# Approximate values from a learned model for possibly hypothetical materials

Calculations on cubic scandium antimonide (100)/zircon-type hafnium silicate (100) with ML-r2SCAN+rVV10 (remark: this method failed a lab check) yield an ideal work of separation (W_sep) of 0.89 J/m2. Calculations on β-Al1.5In0.5O3/β-Al0.5In0.25Ga1.25O3 on β-Al0.75In0.5Ga0.75O3(001) with an ML model of a dielectric-dependent hybrid+SOC (remark: this method failed a lab check) yield a conduction band offset ΔEc (positive if lower in the first layer) of -0.60 eV. Calculations on YIn3 on SiGe(110) with ML-DFT-r2SCAN yield an areal energy density of the interface of 0.58 J/m2. Calculations on Si substituting for Al in ordered Ga0.5Al0.5Sb (R3m, #160) with ML-DD-RSH-CAM (remark: further charges may be stable) yield a (+/0) defect level above the top of the valence band of 1.15 eV.